{"formula": "I2K", "sg": "C2/m", "case": "neutral I vacancy, I-rich", "xc": "ML-r2SCAN+rVV10", "defect formation energy [eV]": 0.8}
{"formula": "CoIr7", "sg": "P-6m2", "case": "neutral Co vacancy, Co-rich", "xc": "ML-DFT (r2SCAN)", "defect formation energy [eV]": 1.6}
{"formula": "N3S6Sc7", "sg": "P-31m", "case": "neutral N vacancy, N-rich", "xc": "ML-DFT (r2SCAN)", "defect formation energy [eV]": 3.7}
{"formula": "Mg5S4Se", "sg": "C2/m", "case": "neutral S vacancy, S-rich", "xc": "ML-DFT (r2SCAN)", "defect formation energy [eV]": 4.8}
{"formula": "CoRhSi2Sr2", "sg": "P-4m2", "case": "neutral Rh vacancy, Rh-rich", "xc": "ML-DFT (r2SCAN)", "defect formation energy [eV]": 2.9}
{"formula": "InNaS2", "sg": "I-42d", "case": "neutral S vacancy, S-rich", "xc": "ML-HSE06+D3", "defect formation energy [eV]": 2.5}
{"formula": "BiCs4FeO6", "sg": "Amm2", "case": "neutral O vacancy, O-rich", "xc": "ML-r2SCAN+U", "defect formation energy [eV]": 1.3}
{"formula": "InZr7N8", "sg": "R-3m", "case": "neutral Zr vacancy, Zr-rich", "xc": "ML-DFT (r2SCAN)", "defect formation energy [eV]": 2.6}
{"formula": "As3CaIr", "sg": "I4mm", "case": "neutral Ca vacancy, Ca-rich", "xc": "ML-DFT (r2SCAN)", "defect formation energy [eV]": 3.0}
{"formula": "YCsO2", "sg": "R-3m", "case": "neutral O vacancy, O-rich", "xc": "ML-DFT (r2SCAN)", "defect formation energy [eV]": 6.7}
{"formula": "Hf3TeO8", "sg": "P-1", "case": "neutral O vacancy, O-rich", "xc": "ML-DFT (r2SCAN)", "defect formation energy [eV]": 3.9}
{"formula": "ScCoTe2", "sg": "R-3m", "case": "neutral Co vacancy, Co-rich", "xc": "ML-r2SCAN+rVV10", "defect formation energy [eV]": -0.6}
{"formula": "NaNbO3", "sg": "P-1", "case": "neutral O vacancy, O-rich", "xc": "ML-DFT (r2SCAN)", "defect formation energy [eV]": 5.7}
{"formula": "Nb3Si2", "sg": "Pnma", "case": "neutral Nb vacancy, Nb-rich", "xc": "ML-DFT (r2SCAN)", "defect formation energy [eV]": 2.3}
{"formula": "Mo3SiTa2", "sg": "P63/mmc", "case": "neutral Ta vacancy, Ta-rich", "xc": "ML-r2SCAN+rVV10", "defect formation energy [eV]": 3.8}
{"formula": "copper stannate", "sg": "Pnma", "case": "neutral Cu vacancy, Cu-rich", "xc": "ML-DFT (r2SCAN)", "defect formation energy [eV]": 3.5}
{"formula": "ClLaO4W", "sg": "P21/c", "case": "neutral La vacancy, La-rich", "xc": "ML-DFT (r2SCAN)", "defect formation energy [eV]": 14.2}
{"formula": "Al3CoSc", "sg": "P21/m", "case": "neutral Al vacancy, Al-rich", "xc": "ML-DFT (r2SCAN)", "defect formation energy [eV]": 1.7}
{"formula": "Hg3Tm", "sg": "P63/mmc", "case": "neutral Hg vacancy, Hg-rich", "xc": "ML-DFT (r2SCAN)", "defect formation energy [eV]": 0.6}
{"formula": "Ag2Pt3Sb", "sg": "R-3m", "case": "neutral Pt vacancy, Pt-rich", "xc": "ML-DFT (r2SCAN)", "defect formation energy [eV]": 0.9}
{"formula": "Co2CuPd5", "sg": "I4/mmm", "case": "neutral Co vacancy, Co-rich", "xc": "ML-DFT (r2SCAN)", "defect formation energy [eV]": 1.2}
{"formula": "AgCa2Cd", "sg": "Amm2", "case": "neutral Ca vacancy, Ca-rich", "xc": "ML-DFT (r2SCAN)", "defect formation energy [eV]": 1.7}
{"formula": "B4Cr3Ta2", "sg": "C2/m", "case": "neutral B vacancy, B-rich", "xc": "ML-DFT (r2SCAN)", "defect formation energy [eV]": 2.3}
{"formula": "CuF6LiSr", "sg": "P312", "case": "neutral Li vacancy, Li-rich", "xc": "ML-DFT (r2SCAN)", "defect formation energy [eV]": 7.0}